All results below come from a machine-learned surrogate that estimates what the named method would give; none is a calculation or measurement. Some random noise has been added.

According to surrogate HSE06, the defect-defect binding energy for InP with one O atom in an interstitial position sitting right next to one Zr atom in an interstitial position (remark: all defects neutral) equals 2.0 eV.
Modelling the Te-on-Si substitution at the interface that Si(111) forms with LaIr5 (remark: an idealized interface) with surrogate r2SCAN, one finds that the bulk-to-interface segregation energy is -1.4 eV.
The surrogate r2SCAN+rVV10 number for the relaxed work of separation of In(101) on TiSi-ended Ti5Si3(10-11) (Mn5Si3 structure) with 2.5 atoms/nm² of Zr between them (remark: this method has passed no lab check, and failed one on pairs that react) is about 2.5 J/m².
The best-site segregation energy (interface minus semiconductor interior) obtained with surrogate r2SCAN for Al substituting for Ge at the plane of contact between VSn2 and Ge(111) (remark: an idealized interface) is -0.43 eV.
Result for Zn occupying one Ge site as a nearest neighbour of the Se_Si substitutional defect in SiGe (F-43m), surrogate HSE06 level, pair binding energy (neutral charge states, negative if unbound): 2.1 eV.
Using surrogate HSE06, we find that the attachment energy (one extra neutral interstitial joining a neutral cluster, positive if bound) for a single Co interstitial added to a vacant site bordered by three Te in substitutional positions in germanium is 2.34 eV.
